Surrogate-model predictions

[estimated HSE06] AlN, 0 state of interstitially diffusing Hf, wurtzite: long-range migration barrier = 1.7 eV
[ML-r2SCAN] WSe2, As interstitial in the +1 charge state, bulk 2H: migration barrier = 0.97 eV
[surrogate r2SCAN] BAs, Sr on B moving with a neighbouring V_B, q = +2, zinc-blende: migration barrier = 3.66 eV
[ML-estimated r2SCAN] hafnon, HfSiO4, diffusing Ru interstitials [0]: migration barrier = 0.97 eV